Surrogate-model predictions

cubic GaP (110) grown on cubic ScF3 (110) by ML-predicted r2SCAN+rVV10 → separation work 0.9 J/m^2